Properties predicted by machine learning for known or invented materials (not calculations):

Crystal & Symmetry & Functional & Static dielectric constant \\
\hline
Y$_2$TeSe$_2$ & Pnma, #62 & ML-r2SCAN and r2SCAN+rVV10 & 18.6 \\
SrLa$_4$C$_4$O$_{15}$ & P$\bar{3}$c1, #165 & ML-DFT-r2SCAN & 15.6 \\